ML estimates for materials that may not exist (not simulated directly):

With ML-r2SCAN meta-GGA, we obtain for Ca2LaCu2 in P6_222 an imaginary part of the dielectric constant due to interband transitions at 0.5 eV of 77. Calculations on BaScTa2O8 in P-3m1 with ML-r2SCAN meta-GGA yield an imaginary part of the dielectric constant due to interband transitions at 0.5 eV of 4.3. With ML-r2SCAN meta-GGA, we obtain for Ti3GeN2 in P63/mmc an imaginary part of the dielectric constant due to interband transitions at 0.5 eV of 78. Calculations on La3Au4Al2 in C2/m with ML-r2SCAN meta-GGA yield an imaginary part of the dielectric constant due to interband transitions at 0.5 eV of 80. Calculations on TiNi3Pt4 in I4/mmm with ML-r2SCAN meta-GGA yield an imaginary part of the dielectric constant due to interband transitions at 0.5 eV of 92. With ML-r2SCAN meta-GGA, we obtain for HfAuAs2 in Amm2 an imaginary part of the dielectric constant due to interband transitions at 0.5 eV of 29. Calculations on LaCuSi5Au2 in I4/mmm with ML-r2SCAN meta-GGA yield an imaginary part of the dielectric constant due to interband transitions at 0.5 eV of 46. Calculations on SrGeAs6Pd2 in P-62m with ML-r2SCAN meta-GGA yield an imaginary part of the dielectric constant due to interband transitions at 0.5 eV of 28. With ML-r2SCAN meta-GGA, we obtain for LaCo5Zn7 in Imm2 an imaginary part of the dielectric constant due to interband transitions at 0.5 eV of 82. Calculations on ordered BaMg0.5Zn1.5Rh2 in P4_2/nnm with ML-r2SCAN meta-GGA yield an imaginary part of the dielectric constant due to interband transitions at 0.5 eV of 46. Calculations on Sc3Zn8In in P3m1 with ML-r2SCAN meta-GGA yield an imaginary part of the dielectric constant due to interband transitions at 0.5 eV of 102. Calculations on Ba3Pt in Cmmm with ML-r2SCAN+rVV10 yield an imaginary part of the dielectric constant due to interband transitions at 0.5 eV of 40. Calculations on BaAl4Ag6Sn13 in Im-3 with ML-r2SCAN meta-GGA yield an imaginary part of the dielectric constant due to interband transitions at 0.5 eV of 109. With ML-r2SCAN meta-GGA, we obtain for Nb3MoMn8 in P3m1 an imaginary part of the dielectric constant due to interband transitions at 0.5 eV of 81. Calculations on CaMgPt2Si2 in P-3m1 with ML-r2SCAN meta-GGA yield an imaginary part of the dielectric constant due to interband transitions at 0.5 eV of 19. With ML-r2SCAN meta-GGA, we obtain for Ti4AgBi in Cmmm an imaginary part of the dielectric constant due to interband transitions at 0.5 eV of 37. With ML-r2SCAN meta-GGA, we obtain for GaGe in Cm an imaginary part of the dielectric constant due to interband transitions at 0.5 eV of 8. Calculations on Zn15Pt7Rh2Au22 in I4/m with ML-r2SCAN meta-GGA yield an imaginary part of the dielectric constant due to interband transitions at 0.5 eV of 109. With ML-r2SCAN meta-GGA, we obtain for Y6AuAl2 in P4mm an imaginary part of the dielectric constant due to interband transitions at 0.5 eV of 54. Calculations on Hf2Sc12Al9Ir3Pd4 in P31m with ML-r2SCAN meta-GGA yield an imaginary part of the dielectric constant due to interband transitions at 0.5 eV of 62. Calculations on Ca2Ir2Ga2B in C2/m with ML-r2SCAN meta-GGA yield an imaginary part of the dielectric constant due to interband transitions at 0.5 eV of 35. With ML-r2SCAN meta-GGA, we obtain for V2SnRh in P4/mmm an imaginary part of the dielectric constant due to interband transitions at 0.5 eV of 45. Calculations on Sc4PdAgGa2 in R-3m with ML-r2SCAN meta-GGA yield an imaginary part of the dielectric constant due to interband transitions at 0.5 eV of 53. With ML-r2SCAN meta-GGA, we obtain for La4CuIr in Cmmm an imaginary part of the dielectric constant due to interband transitions at 0.5 eV of 63.